Surrogate-model predictions

surrogate r2SCAN+rVV10 gives Pm-3m PdCu3(110) on Pm-3n Nb3Ge(110) a W_sep of 4.4 J m⁻².
surrogate r2SCAN+rVV10 predicts that cubic Cu2O (111)/tetragonal Ba2OTe (001) has a W_sep of 1 J m⁻².